Estimates, from a fitted model

compound | ML-estimated refraction index
NaPH3Zr2N3O4 is 1.89
Ho2Cr8Fe2Ag2O19 is 2.37
NaEu2DyW4O16 is 2.05
Sr3H8Ag6O10 is 1.88
CaLa2ZrO6 is 2.05
Sr2K2Ge3O9 is 1.66
Lu0.016Mn0.98Fe0.01Sc0.024Sn0.97B2O6 is 1.83
Fe1.05Mn0.0092Gd0.0008Ge0.96H6O6 is 1.70